A fitted model's guesses (not simulated directly)

| Crystal | Symmetry | System | Theory | Remark | Result |
|---|---|---|---|---|---|
| Mg2NiF6 | R-3 | - | ML-r2SCAN+U | without LO-TO splitting | highest phonon wavenumber at q = 0 (without LO–TO splitting) 548 cm⁻¹ |
| Cr (chromium) | R-3m, No. 166 | dilute solid solution of manganese | ML-r2SCAN+rVV10 | - | impurity solution energy relative to its pure element 0.34 eV |
| S3Se2 | C2/c, No. 15 | - | ML-HSE | - | estimated band gap 2.21 eV |
| BaC2 (barium carbide) | Cmce, No. 64 | (101) surface | ML-r2SCAN+rVV10 | - | ionization energy 4.23 eV |
| LiF(001)–Pd(111) interface | - | - | ML-r2SCAN+rVV10 with HSE06 band edges | - | Schottky barrier to the conduction band 6.60 eV |
| Ba10Y6Zn12Pt7Au2 | P3m1, No. 156 | - | ML-r²SCAN | - | enthalpy of formation -0.63 eV per atom |
| SrGa2TiO6(11-1) surface | C2/c, No. 15 | - | ML-r²SCAN | - | surface energy 0.96 J/m^2 |
| Ir2Al | Pnma | (111) surface | ML-r²SCAN | - | surface energy 2.46 J/m^2 |
| Sr3Gd2O6(201) surface | Cmce, No. 64 | - | ML-r²SCAN | - | ionization energy 3.93 eV |
| Sb8Te9S3 | P-1, No. 2 | S-site vacancy (V_S), at the allowed chemical potentials that minimize its formation energy | ML-r2SCAN+rVV10 with HSE06 band edges | further charges may be stable | ΔH_f (E_F = E_VBM + E_g/2) 0.80 eV |
| AlSb(110)/VCoSi interface | - | - | ML-r²SCAN | - | interfacial energy 1.65 J/m^2 |
| interface of MgSe1−xTex (x = 0.9375) with ZnxMg1−xTe (x = 0.25) (substrate: CdTe(001)) | - | - | ML-HSE06 + SOC | this method failed a lab check | VBO (MgSe0.0625Te0.9375 relative to Zn0.25Mg0.75Te) -0.23 eV |